At the ML-hybrid DFT (HSE06) level, an Al dopant on a Ge site in Cu₂CdGeSe₂S₂ [C2, #5] (remark: further charges may be stable) shows an ε(1-/0) − Ev of 0.05 eV.
At the ML-r2SCAN with HSE06 band edges level, an Al dopant on a Zr site in zircon-type ZrSiO₄ (remark: further charges may be stable) shows an ε(1-/0) − Ev of 1.25 eV.
According to ML-DD-RSH-CAM, Te vacancy in K2Mg3Te4 [Pm] (remark: further charges may be stable) has an ε(1-/0) − Ev of 3.31 eV.
At the ML-hybrid DFT (HSE06) level, a Bi vacancy defect in Y₃MgBi₃S₁₀ [P6₃, #173] (remark: further charges may be stable) shows an ε(1-/0) − Ev of 0.71 eV.
According to ML-r2SCAN with HSE06 band edges, Fe on Sn's site in MgSn2O5 [Cmcm] (remark: further charges may be stable) has an ε(1-/0) − Ev of 2.14 eV.
At the ML-hybrid DFT (HSE06) level, Co on Ba's site in Ba6Li2InCo3S12 [P-1] (remark: further charges may be stable) shows an ε(1-/0) − Ev of 1.47 eV.
At the ML-hybrid DFT (HSE06) level, Li on Cd's site in Cd4Te3Se [R3m] (remark: further charges may be stable) shows an ε(1-/0) − Ev of 0.05 eV.
According to ML-hybrid DFT (HSE06), antisite In on the Te sublattice in BaScInTe₄ [I-4, #82] (remark: further charges may be stable) has an ε(1-/0) − Ev of 1.51 eV.